Surrogate-model predictions

Within estimated r²SCAN+rVV10, hexagonal HfB₂(101̄1) deposited on cubic CuI(110) (remark: this method failed a lab check: work of separation) is found to have a separation work of 1.3 J/m².